Neural-network predictions for materials that may not exist:

- a-SiO2/(W,Mg)Ox/a-HfO2 (W:Mg = 75:25 in the interlayer): ML-r2SCAN meta-GGA (remark: a learned potential made the glass; this method failed a lab check; the HfO2 is largely crystalline) threshold shift -0.194 V
- a-SiO2/(Pb,Bi)Ox/a-HfO2 (Pb:Bi = 75:25 in the interlayer): ML-r2SCAN meta-GGA (remark: a learned potential made the glass; this method failed a lab check; the HfO2 is largely crystalline) threshold shift -0.874 V
- a-SiO2/(Zr,Ca)Ox/a-HfO2 (Zr:Ca = 75:25 in the interlayer): ML-r2SCAN meta-GGA (remark: a learned potential made the glass; this method failed a lab check; the HfO2 is largely crystalline) threshold shift -0.299 V
- a-SiO2/(Sc,Ta)Ox/a-HfO2 (Sc:Ta = 50:50 in the interlayer): ML-r2SCAN meta-GGA (remark: a learned potential made the glass; this method failed a lab check; the HfO2 is largely crystalline) threshold shift -0.094 V
- a-SiO2/(Nd,Sn)Ox/a-HfO2 (Nd:Sn = 50:50 in the interlayer): ML-r2SCAN meta-GGA (remark: a learned potential made the glass; this method failed a lab check; the HfO2 is largely crystalline) threshold shift -0.314 V
- a-SiO2/(Ag,Zr)Ox/a-HfO2 (Ag:Zr = 75:25 in the interlayer): ML-r2SCAN meta-GGA (remark: a learned potential made the glass; this method failed a lab check; the HfO2 is largely crystalline) threshold shift -0.843 V
- a-SiO2/(Al,Mg)Ox/a-HfO2 (Al:Mg = 50:50 in the interlayer): ML-r2SCAN meta-GGA (remark: a learned potential made the glass; this method failed a lab check; the HfO2 is largely crystalline) threshold shift -0.129 V
- a-SiO2/(Ge,Ra)Ox/a-HfO2 (Ge:Ra = 50:50 in the interlayer): ML-r2SCAN meta-GGA (remark: a learned potential made the glass; this method failed a lab check; the HfO2 is largely crystalline) threshold shift -0.783 V
- a-SiO2/(P,Eu)Ox/a-HfO2 (P:Eu = 75:25 in the interlayer): ML-r2SCAN meta-GGA (remark: a learned potential made the glass; this method failed a lab check; the HfO2 is largely crystalline) threshold shift -0.468 V
- amorphous SiO2/HfO2 with an oxide layer of 50% Ge and 50% Y, at 10.9×10¹⁴ cations/cm²: ML-r2SCAN meta-GGA (remark: a learned potential made the glass; this method failed a lab check; the HfO2 is largely crystalline) threshold shift -0.190 V
- amorphous SiO2/HfO2 with an oxide layer of 75% Ho and 25% Al: ML-r2SCAN meta-GGA (remark: a learned potential made the glass; this method failed a lab check; the HfO2 is largely crystalline) threshold shift -0.263 V
- amorphous SiO2/HfO2 with an oxide layer of 75% Sr and 25% Ba: ML-r2SCAN meta-GGA (remark: a learned potential made the glass; this method failed a lab check; the HfO2 is largely crystalline) threshold shift -1.231 V
- a-SiO2/(Pr,Al)Ox/a-HfO2 (Pr:Al = 75:25 in the interlayer): ML-r2SCAN meta-GGA (remark: a learned potential made the glass; this method failed a lab check; the HfO2 is largely crystalline) threshold shift -0.479 V
- a-SiO2/(Tm,Sr)Ox/a-HfO2 (Tm:Sr = 50:50 in the interlayer): ML-r2SCAN meta-GGA (remark: a learned potential made the glass; this method failed a lab check; the HfO2 is largely crystalline) threshold shift -0.763 V
- a-SiO2/(Yb,C)Ox/a-HfO2 (Yb:C = 75:25 in the interlayer): ML-r2SCAN meta-GGA (remark: a learned potential made the glass; this method failed a lab check; the HfO2 is largely crystalline) threshold shift -0.264 V
- amorphous SiO2/HfO2 with an oxide layer of 50% P and 50% Te: ML-r2SCAN meta-GGA (remark: a learned potential made the glass; this method failed a lab check; the HfO2 is largely crystalline) threshold shift -0.854 V
- a-SiO2/(Ra,Yb)Ox/a-HfO2 (Ra:Yb = 50:50 in the interlayer): ML-r2SCAN meta-GGA (remark: a learned potential made the glass; this method failed a lab check; the HfO2 is largely crystalline) threshold shift -0.773 V
- a-SiO2/(Ba,W)Ox/a-HfO2 (Ba:W = 50:50 in the interlayer): ML-r2SCAN meta-GGA (remark: a learned potential made the glass; this method failed a lab check; the HfO2 is largely crystalline) threshold shift -0.815 V
- a-SiO2/(V,Nb)Ox/a-HfO2 (V:Nb = 50:50 in the interlayer): ML-r2SCAN meta-GGA (remark: a learned potential made the glass; this method failed a lab check; the HfO2 is largely crystalline) threshold shift -0.266 V
- a-SiO2/(Rb,Cs)Ox/a-HfO2 (Rb:Cs = 75:25 in the interlayer): ML-r2SCAN meta-GGA (remark: a learned potential made the glass; this method failed a lab check; the HfO2 is largely crystalline) threshold shift -2.192 V
- a-SiO2/(B,V)Ox/a-HfO2 (B:V = 50:50 in the interlayer): ML-r2SCAN meta-GGA (remark: a learned potential made the glass; this method failed a lab check; the HfO2 is largely crystalline) threshold shift -0.195 V
- amorphous SiO2/HfO2 with an oxide layer of 50% La and 50% Yb: ML-r2SCAN meta-GGA (remark: a learned potential made the glass; this method failed a lab check; the HfO2 is largely crystalline) threshold shift -0.468 V
- a-SiO2/(Ti,Sr)Ox/a-HfO2 (Ti:Sr = 75:25 in the interlayer): ML-r2SCAN meta-GGA (remark: a learned potential made the glass; this method failed a lab check; the HfO2 is largely crystalline) threshold shift -0.395 V
- amorphous SiO2/HfO2 with an oxide layer of 75% Ba and 25% Tm: ML-r2SCAN meta-GGA (remark: a learned potential made the glass; this method failed a lab check; the HfO2 is largely crystalline) threshold shift -1.136 V